Estimated by a model fitted to DFT

alpha-quartz SiO2 (P3221), Sc_Si-O_i pair
functional: surrogate HSE06
remark: shallow levels aren't counted
transition level above valence band (+1/0): 1.19 eV

anatase (TiO2), single Fe atom replacing Ti and substitutional Y on the Ti site on neighbouring sites
functional: ML-predicted HSE06
remark: shallow levels aren't counted
ε(+2/+1) above the valence band maximum: 0.75 eV

diamond cubic Si, pair made of sulfur at a substitutional site and interstitial vanadium
functional: ML-estimated HSE
remark: shallow levels aren't counted
transition level above valence band (+2/+1): 0.04 eV

ferroelectric orthorhombic HfO2, Al at a site normally held by Hf paired with Cu at an interstitial site at nearest-neighbour distance
functional: ML-HSE06
remark: shallow levels aren't counted
E(+1/0) − E_VBM: 2.74 eV

wurtzite AlN (P63mc), magnesium at an aluminum site beside a Cd_Al substitution
functional: ML-HSE06
remark: shallow levels aren't counted
(0/-1) level measured from the valence band maximum: 0.7 eV

rhombohedral LaAlO3, one Si atom in place of a host Al atom directly beside the Ga-on-La substitution
functional: surrogate HSE06
remark: shallow levels aren't counted
+3/+2 charge-state transition energy above the VBM: 0.01 eV

beta-Si3N4 (P63/m), As at a site normally held by Si as a nearest neighbour of the Fe_i defect
functional: ML-HSE06
remark: shallow levels aren't counted
ε(+1/0) − E_V: 2.4 eV

wurtzite GaN, first-neighbour pair formed by a single S atom replacing N and a vacancy on the Ga sublattice
functional: ML-predicted HSE06
remark: shallow levels aren't counted
ε(+1/0) referenced to the valence band edge: 1.01 eV